A fitted model's guesses for possibly hypothetical materials (not calculations)

Calculations on the (001) face of tetragonal yttrium copper germanide (Y3Cu7Ge4) [P4/mmm] with ML-DFT (r2SCAN) yield a work function of 3.20 eV.

With ML-DFT (r2SCAN), we obtain for monoclinic CaCO3 (calcium carbonate) [C2/c] a predicted band gap of 5.75 eV.

Calculations on the rock salt-structured HfC(110)–Pd(111) interface with ML-r²SCAN+rVV10 (remark: this method failed a lab check) yield a work of separation of 4.63 J/m².

Calculations on an amorphous SiO2/HfO2 stack with an oxide layer whose cations are 50% indium and 50% strontium with ML-DFT (r2SCAN) (remark: a learned potential made the glass; this method failed a lab check; the HfO2 is largely crystalline) yield a threshold shift of -0.776 V.